Compound & Space group & Method & Estimated band gap [eV] \\
\hline
Ga$_{5}$CrB$_{6}$O$_{18}$ & P-1, No. 2 & ML-HSE06 hybrid DFT & 5.3 \\